## AlLaS3 (Pnma, orthorhombic), substitutional Si impurity at the Al site (Si(Al))
an ML model of the study of a defect (r²SCAN, against HSE06's band edges) results
remark: further charges may be stable
defect's formation energy in mid-gap, under the growth that favours it: 0.41 eV

## HfMoO4 (P-4m2), Nb on Hf's site, in the growth that favours it most
ML-r²SCAN with HSE06 band edges results
remark: further charges may be stable
formation energy with Fermi level in mid gap: 0.70 eV

## Tb(SO3)F (P21/m), interstitial O, in the growth that favours it most
ML-r²SCAN with HSE06 band edges results
remark: further charges may be stable
formation energy with Fermi level in mid gap: 1.63 eV

## ordered Cs0.5K0.5CuTe0.5S0.5 (Pmmn, orthorhombic), substitutional Zn impurity at the Cu site (Zn(Cu))
an ML model of the study of a defect (r²SCAN, against HSE06's band edges) results
remark: further charges may be stable
defect's formation energy in mid-gap, under the growth that favours it: 1.52 eV

## Cu2GeS2Te (Imm2, orthorhombic), substitutional Co impurity at the Cu site (Co(Cu))
an ML model of the study of a defect (r²SCAN, against HSE06's band edges) results
remark: further charges may be stable
defect's formation energy in mid-gap, under the growth that favours it: 0.59 eV

## CdNa2Se3SiTe (Cm, monoclinic), substitutional B impurity at the Si site (B(Si))
an ML model of the study of a defect (r²SCAN+rVV10, against HSE06's band edges) results
remark: further charges may be stable
defect's formation energy in mid-gap, under the growth that favours it: 0.77 eV

## ordered Cd0.5Zn0.5S (P-4m2, tetragonal), substitutional Ir impurity at the S site (Ir(S))
an ML model of the study of a defect (r²SCAN, against HSE06's band edges, with one trapped carrier's self-interaction removed) results
remark: further charges may be stable
defect's formation energy in mid-gap, under the growth that favours it: 3.03 eV

## ordered CuAlTe1.5S0.5 (C2, monoclinic), substitutional O impurity at the S site (O(S)), growth conditions giving the lowest defect formation energy
ML-r²SCAN+rVV10 with HSE06 band edges results
remark: further charges may be stable
formation energy with Fermi level in mid gap: 1.97 eV